1. amorphous GeSiTe (atomic ratio Ge:Si:Te = 11:27:62): ML-r2SCAN+rVV10 (remark: a learned potential made the glass) energy of formation ΔE$_{f}$ 0.04 eV/atom
2. Si(SO4)2 (space group R-3): ML-r2SCAN isotopically pure average lattice thermal conductivity at 300 K (r2SCAN, BTE) 5.4 W/(m·K)
3. C$_{12}$H$_{24}$Cl$_{2}$CuHf$_{2}$N$_{4}$O$_{8}$ (space group P$\bar{1}$): ML-r2SCAN+rVV10 G 8.1 GPa
4. InAlSb (In content 18.75%)–AlSb heterointerface, strained to GaAs (001): ML-HSE06 with spin–orbit coupling (remark: this method failed a lab check) valence band offset ΔE$_{v}$ (positive if lower in the second layer) 0.16 eV
5. amorphous Te20As13Sb10Se57: ML-r2SCAN+D3 (remark: a learned potential made the glass) per-atom formation energy -0.01 eV/atom
6. Ge3 La1 Ni8 (space group R3m): ML-r2SCAN E$_{f}$ -0.27 eV/atom
7. In1 Pd8 Y3 (space group R3m): ML-r2SCAN G 40.6 GPa
8. SrCaGa4O8 (space group P-1): ML-r2SCAN hole eff. mass 7.7 m_0
9. (113) N5 Zr8 surface (space group P$\bar{4}$m2): ML-r2SCAN E$_{surf}$ 1.95 J/m2
10. VPt$_{3}$ deposited on AlGaN$_{2}$(0001): ML-r2SCAN interface energy E$_{int}$ 1.35 J/m2
11. SnO$_{2}$(101) [P4$_{2}$/mnm] on Te(10$\bar{1}$0) [P3$_{1}$21]: ML-r2SCAN+rVV10 with HSE06 band edges valence band offset ΔE$_{v}$ (positive if lower in the substrate) -2.89 eV
12. β-Al$_{1.25}$In$_{0.5}$Ga$_{0.25}$O$_{3}$–β-AlIn$_{0.5}$Ga$_{0.5}$O$_{3}$ heterointerface, strained to β-Al$_{0.5}$Ga$_{1.5}$O$_{3}$ ($\bar{2}$01): an ML model of a dielectric-dependent hybrid with spin–orbit coupling (remark: this method failed a lab check) conduction band offset ΔE$_{c}$ (positive if lower in the first layer) -0.34 eV